Machine-learning estimates, not calculations

## monoclinic HfO₂, Li atom occupying a Hf lattice site adjacent to a Te atom occupying an O lattice site
ML-HSE06 hybrid DFT results
remark: shallow levels aren't counted
E(+/−) - E_VBM: 2.51 eV